These calculated values have been blurred a little, so none is exact.

[approximate HSE06] The metastable E$_c$ − ε(0/1+) for Zr on La's site next to interstitial H in hexagonal La2O3 (P-3m1) is about 2.6 eV.
The predicted metastable E$_c$ − ε(1+/2+) for the S-S pair (SO–SO) in baddeleyite-type hafnium oxide (remark: a level of S_O–S_O may be missing), using approximate HSE06, is 2.97 eV.
Estimated metastable E$_c$ − ε(2+/3+) for the O-H pair ($\mathrm{O_{C}}$–$\mathrm{H_{i}}$) in zinc blende silicon carbide (approximate HSE06): about 0.93 eV.
We report the approximate HSE06 metastable E$_c$ − ε(2+/3+) for the Cl-H pair ($\mathrm{Cl_{O}}$–$\mathrm{H_{i}}$) in monoclinic zirconia (P2$_1$/c) as 5.06 eV.
Based on approximate HSE06, the metastable E$_c$ − ε(1-/0) for an interstitial K atom ($\mathrm{K_{i}}$) in α-quartz silica (remark: the host may rearrange around K_i(-1)) is estimated at about 1.99 eV.
For reference, the approximate HSE06 metastable E$_c$ − ε(1-/0) for the O-O pair (ON–ON) in wurtzite aluminum nitride is about -0.31 eV.
The approximate HSE06 data give the metastable E$_c$ − ε(1+/2+) for the C-Sc pair (CN–ScAl) in 2H-aluminum nitride as about 4.9 eV.
Estimated metastable E$_c$ − ε(1+/2+) for the F-Ge pair (FO–GeAl) in alpha-alumina (R$\bar{3}$c) (approximate HSE06): 3.52 eV.
Estimated metastable E$_c$ − ε(1+/2+) for the Sn-Te pair (SnGa–TeAs) in ZB gallium arsenide (approximate HSE06): -0.23 eV.
